Machine-learning estimates, not calculations

Task: estimate the ML-r²SCAN result for Ta migration by the interstitial mechanism in La2O3 [P-3m1] (hexagonal, charge +3).
Answer: migration barrier 1.8 eV

Task: estimate the surrogate r²SCAN result for Re_i migration in 4H-carborundum [P63mc] (q=+1).
Answer: migration barrier 3.08 eV

Q: What does surrogate r²SCAN give for Au_i migration in rhombohedral lithium metatantalate [R3c] (q=-1)?
A: The migration barrier is 0.96 eV.

Q: What does estimated r²SCAN give for Y_i migration in rock-salt magnesia [Fm-3m] (q=+3)?
A: The migration barrier is 2.92 eV.

Task: estimate the estimated r²SCAN result for V_Ni-mediated C_Ni diffusion in fcc nickel [Fm-3m].
Answer: migration barrier 1.35 eV

Q: What does ML-r²SCAN give for N_i migration in diamond-cubic elemental silicon [Fd-3m] (q=0)?
A: The migration barrier is 1.04 eV.

Task: estimate the ML-r²SCAN result for Zr_i migration in zinc-blende aluminium arsenide [F-43m] (q=+1).
Answer: migration barrier 2.11 eV

Q: What does surrogate r²SCAN give for Sn_i migration in zinc-blende ZnSe [F-43m] (q=0)?
A: The migration barrier is 0.74 eV.